Estimates from a network trained on simulations for materials that may not exist (not first-principles results).

trigonal Zn2GaCuNi3 (P-3) was studied in ML-r2SCAN meta-GGA, where its predicted bandgap energy equals 0.0 eV.

tetragonal ordered Cs0.5Li0.5CaSb (P4mm) was studied in ML-r²SCAN+rVV10, where its formation energy from the elements equals -1.0 eV atom⁻¹.

monoclinic Ca2CoMoO6 (P2_1/c) was studied in ML-r²SCAN+U, where its shear modulus equals 73 GPa.

Y2U2Nb8W6C3O3 (C2/c) was studied in ML-r2SCAN meta-GGA, where its predicted bandgap energy equals 0.0 eV.

amorphous yttrium magnesium titanium silicon oxide (Mg/(Y+Mg+Ti+Si) = 0.22, Ti/(Y+Mg+Ti+Si) = 0.19, Si/(Y+Mg+Ti+Si) = 0.06) was studied in ML-r2SCAN meta-GGA (remark: a learned potential made the glass), where its per-atom formation energy equals -3.4 eV atom⁻¹.

amorphous hafnium aluminum tantalum oxide (Al/(Hf+Al+Ta) = 0.34, Ta/(Hf+Al+Ta) = 0.04) was studied in ML-r²SCAN+rVV10 (remark: a learned potential made the glass), where its Young modulus equals 153 GPa.

Within ML-r2SCAN meta-GGA, Na dissolved in Ti at 550 K is found to have a Gibbs energy of GB segregation of -0.3 eV.

Within ML-r²SCAN+rVV10, triclinic MoReTe3Cl (P-1) is found to have a predicted bandgap energy of 0.8 eV.

monoclinic KCO2Sb5 (P2_1/c) was studied in ML-r2SCAN meta-GGA, where its high-frequency dielectric constant ε∞ equals 8.

CsPbMnCl6 (P1) was studied in ML-r²SCAN+U, where its predicted bandgap energy equals 0.8 eV.

P6_3/mmc Pm (0001)/F-43m CuI (110) was studied in ML-r²SCAN+rVV10 (remark: this method failed a lab check), where its work per unit area to separate the interface into two free surfaces equals 1.7 J/m².

triclinic Ca2ZrSnSi2O10 (P-1) was studied in ML-r2SCAN meta-GGA, where its high-frequency dielectric constant ε∞ equals 3.3.